Calculated results with some random noise added

Task: estimate the approximate HSE result for a pair made of a substitutional Ga impurity at the Al site and a vacancy on the Al sublattice (Ga_{Al}–V_{Al}) in AlN (remark: Ga_Al–v_Al can rearrange into a lower defect; v_Al can rearrange into a lower defect).
Answer: binding energy E_b (energy released on pairing) for neutral defects 0.05 eV

Task: estimate the approximate HSE result for a pair made of a substitutional La impurity at the Hf site and the H interstitial (La_{Hf}–H_{i}) in monoclinic HfO2 [#14].
Answer: binding energy E_b (energy released on pairing) for E_F = E_v + E_g/2 0.45 eV